Values estimated by a neural network for known or invented materials (not simulated directly):

When the (110) facet of tetragonal Cs$_{3}$NaSrSe$_{2}$I$_{2}$ in #119 is calculated with ML-r2SCAN+rVV10, the surface formation energy is 0.3 J/m2. When orthorhombic Li$_{10}$Nb$_{3}$Ag$_{5}$As$_{2}$S$_{20}$ in #31 is calculated with ML-r2SCAN, the low-frequency dielectric constant is 9. When an Y$_{0.9}$Sc$_{0.1}$O$_{1.5}$ gate dielectric on ML MoTe$_{2}$ is calculated with ML-r2SCAN with hybrid band edges (remark: a learned potential made the glass; this method failed a lab check), the ΔE$_{c}$ (barrier for electrons) is 2.8 eV. When cubic RaSr$_{3}$Xe$_{2}$O$_{12}$ in #225 is calculated with ML-r2SCAN, the shear modulus μ is 38 GPa. We ran ML-r2SCAN+rVV10 on the (114) facet of tetragonal ZrGe$_{2}$ in #141 and found that its surface formation energy is 1.5 J/m2. When tetragonal NbAu$_{8}$ in #139 is calculated with ML-r2SCAN, the shear modulus μ is 22 GPa. We ran ML-r2SCAN+rVV10 on Pb$_{0.53}$Ge$_{0.33}$Te$_{0.14}$O$_{x}$ glass (remark: a learned potential made the glass) and found that its Young's modulus is 35 GPa. When the (001) surface of Gd2Y7TiRhO17 in P21 is calculated with ML-RPBE, the E$_{ads}$(O) from RPBE is 1.6 eV. We ran ML-r2SCAN on silicon magnesium tantalum oxynitride glass (Si$_{0.66}$Mg$_{0.27}$Ta$_{0.07}$O$_{1.074}$N$_{0.46}$) (remark: a learned potential made the glass) and found that its ΔE$_{f}$ is -2.3 eV per atom. When the Y(10$\bar{1}$0)–ML TiS$_{3}$ interface is calculated with ML-r2SCAN+rVV10 with HSE06 band edges (remark: this method failed a lab check), the barrier height Φ$_{Bn}$ is 0.0 eV. We ran ML-HSE06 on monoclinic BeZrSiO$_{5}$ in #14 and found that its predicted energy band gap is 6.0 eV. When Ca5Al2Sn in I4/mcm is calculated with ML-r2SCAN, the shear modulus μ is 20 GPa. When the Pt(111)–ML ZrSe$_{3}$ interface is calculated with ML-r2SCAN+rVV10, the ideal work of separation (unrelaxed) is 1.7 J/m2. When Co on top of BP(110) is calculated with ML-r2SCAN, the interface energy is 2.3 J/m2. We ran ML-r2SCAN on VNi$_{2}$ on top of c-BN(001) and found that its interface energy is 3.7 J/m2. When orthorhombic CaMnN$_{3}$ in #63 is calculated with ML-PBEsol, the B$_{0}$ is 132 GPa. When the (111) surface of PdGa2 in Fm-3m is calculated with ML-r2SCAN, the workfunction is 4.3 eV. When cubic CdF$_{2}$(110) on tetragonal Mo$_{2}$B(001) is calculated with ML-r2SCAN+rVV10 (remark: this method failed a lab check), the work of separation per unit area is 2.3 J/m2. We ran ML-r2SCAN on ZrNi$_{3}$ on top of ZnTe(001) and found that its interface energy is 0.9 J/m2. When the Ru(10$\bar{1}$1)–ML TiS$_{3}$ interface is calculated with ML-r2SCAN+rVV10 with HSE06 band edges (remark: this method failed a lab check), the barrier height Φ$_{Bn}$ is 0.0 eV. We ran ML-HSE06 on monoclinic CaGeVO$_{5}$ in #15 and found that its high-frequency relative permittivity is 4.2. When Si0.5625Ge0.3125Sn0.125/Si0.71875Ge0.15625Sn0.125 on Si0.75Ge0.25(001) is calculated with ML-HSE06+SOC (remark: this method failed a lab check), the valence band discontinuity ΔE$_{v}$ (positive if higher in Si$_{0.5625}$Ge$_{0.3125}$Sn$_{0.125}$) is 0.1 eV. When monoclinic Cu$_{14}$RuSe$_{2}$O$_{11}$ in #5 is calculated with ML-r2SCAN, the ΔE$_{f}$ is -0.6 eV per atom. We ran ML-r2SCAN+rVV10 with HSE06 band edges on Pa-3 PdAs2(100) on P-31m CaAs2S6(10-12) (remark: this method failed a lab check) and found that its barrier height Φ$_{Bn}$ is 0.3 eV. We ran ML-r2SCAN+rVV10 on cubic BAs(110) on rhombohedral Bi$_{4}$Te$_{3}$(10$\bar{1}$4) (remark: this method failed a lab check) and found that its work of separation per unit area is 0.8 J/m2. We ran ML-HSE06+SOC on AlN/In0.1875Al0.375Ga0.4375N on In0.1Ga0.9N(0001) (remark: this method failed a lab check) and found that its conduction band discontinuity ΔE$_{c}$ (positive if higher in In$_{0.1875}$Al$_{0.375}$Ga$_{0.4375}$N) is -1.4 eV. When the (01$\bar{1}$2) facet of rhombohedral CoYF$_{6}$ in #148 (from the bulk band edges) is calculated with ML-r2SCAN, the E$_{vac}$ − E$_{VBM}$ is 9.2 eV. We ran ML-r2SCAN+U on rhombohedral Zn$_{2}$FeV$_{3}$O$_{8}$ in #166 (temp. 300 K) and found that its k$_{L}$ (no isotope scattering) is 22 W/(m·K). We ran ML-r2SCAN+rVV10 on the (102) facet of orthorhombic SrF$_{2}$ in #62 and found that its surface formation energy is 0.8 J/m2. When MgSi2Ag2Se5S in P-3m1 is calculated with ML-r2SCAN+rVV10, the predicted energy band gap is 1.2 eV. When the (111) facet of cubic Nb$_{3}$NiAl$_{2}$N in #227 is calculated with an ML model of the study of adsorption in HSE06+D4 (starting from r2SCAN+rVV10's structures), the HSE06-D4 E$_{ad}$ of O is -2.7 eV. When monoclinic WCuSi$_{2}$ in #12 is calculated with ML-r2SCAN, from the Fermi surface, the mean plasma frequency is 3.1 eV.